A fitted model's guesses (not calculations):

Q: What does ML-r2SCAN give for the (1 1 0) FNa surface (#216)?
A: The ionization potential is 7.25 eV.

Q: What does ML-r2SCAN with HSE06's shift give for 87.7HfO₂-7La₂O₃-5.3TiO₂ glass (mol%) (remark: a learned potential made the glass; this method failed a lab check)?
A: The predicted Tauc gap is 4.73 eV.

Q: What does ML-r2SCAN+rVV10 give for amorphous C54Si43N3 at 2.334 g/cm³ (remark: a learned potential made the glass)?
A: The formation energy is 0.36 eV/atom.

Q: What does ML-r2SCAN+rVV10 give for the bismuth(0001)/Al-ended lithium aluminate (101) interface (remark: this method failed a lab check)?
A: The work of separation is 0.38 J/m².